{"formula": "AlxGa1−xN (x = 0.25)/In0.1875Al0.5Ga0.3125N grown on GaN(10−10)", "xc": "ML-HSE06+SOC", "remark": "this method failed a lab check", "Ec(In0.1875Al0.5Ga0.3125N) - Ec(Al0.25Ga0.75N) [eV]": -0.25}
{"formula": "CaAcMo2O8", "sg": "I-4", "case": "Ca and Mo on each other's sites, charge: 0", "xc": "ML-r2SCAN+rVV10", "formation energy of a pair of neighbouring anti-site defects [eV]": 4.38}
{"formula": "amorphous SiO2/HfO2 interface modified by an oxide layer of 50 at.% Gd and 50 at.% Cs on a cation basis", "xc": "ML-r²SCAN", "remark": "a learned potential made the glass; this method failed a lab check; the HfO2 is largely crystalline", "threshold voltage shift [V]": -1.184}
{"formula": "C14H12Br4As", "sg": "C2/c", "xc": "ML-HSE", "predicted energy gap [eV]": 2.98}